## ZrO2/crystalline TaV interface
ML-r2SCAN results
remark: a learned potential made the glass; this method failed a lab check
effective work function: 3.7 eV

## amorphous Nb98Ca2 oxide
ML-r²SCAN+rVV10 results
remark: a learned potential made the glass
Young's modulus: 64 GPa

## amorphous Sn0.49Ti0.28Si0.13Zn0.1O1.9
ML-r2SCAN results
remark: a learned potential made the glass
static dielectric constant: 15

## RbSmZnTe3 [Cmcm], (001) surface, from the bulk band edges
ML-r²SCAN+rVV10 results
remark: 4f levels left out
ionization energy: 4.8 eV

## zirconium tungstate (ZrW2O8) [P-31c, #163], point defect Zr_i
ML-HSE06 results
remark: further charges may be stable
transition level above valence band (+1/0): 4.5 eV

## MoPtBe4 [F-43m], (211) surface
an ML model of the study of adsorption in HSE06 (starting from r²SCAN's structures) results
adsorption energy of OH by HSE06: -1.7 eV

## PtNa2As2 [Cmcm, #63], temperature: 300
ML-r2SCAN results
mean lattice thermal conductivity with one isotope of each element at 300 K by the Boltzmann equation in r2SCAN: 0.9 W/(m K)

## ZnFeC2O6 [P-1, #2]
ML-r²SCAN+U and HSE06 results
static permittivity: 9

## amorphous Si0.56Mg0.39B0.05O1.585
ML-r²SCAN with HSE06's shift results
remark: a learned potential made the glass; this method failed a lab check
estimated Tauc gap: 6.1 eV

## Sn2SrP2 [P63/mmc, #194]
ML-r²SCAN+rVV10 results
hole mass: 0.24 m_e

## ZrCuAgS3 [Pnma, #62], point defect Ga_Zr
ML-HSE06 results
remark: further charges may be stable
transition level above valence band (+1/0): 0.1 eV

## Ge3MoO6 [R-3]
ML-GW (G₀W₀@r²SCAN) results
estimated band gap: 2.6 eV

## amorphous Si52Ge26Co22 oxide
ML-r²SCAN+rVV10 results
remark: a learned potential made the glass
density: 3.0 g/cm³

## ordered Ge0.75Si0.25 [P-4m2, #115], Ge vacancy diffusion, path: the easiest
ML-HSE06 on a learned potential's paths results
migration barrier: 0.4 eV

## La0.5Bi0.5Al0.5Sc0.5O3/KNbO3 on SrSnO3(001)
an ML model of a dielectric-dependent hybrid with spin–orbit coupling results
remark: this method failed a lab check
electron barrier from the first layer into the second: -1.5 eV

## amorphous As27Si20Te53
ML-r²SCAN+D3 results
remark: a learned potential made the glass
estimated gap without tail states: 1.2 eV